Estimates, from a fitted model

ML-estimated formation enthalpy [eV/atom]:
Tb2Mn3Br12 | -1.6
Ti3P4 | -1.1
LaGe3 | -0.58
LiLaF4 (P-6) | -4.1
Sc2Au5F21 | -1.9
TbO0.24Se0.76I | -2.2
GeRhI5 | -0.36
Tl2SnBr6 | -0.9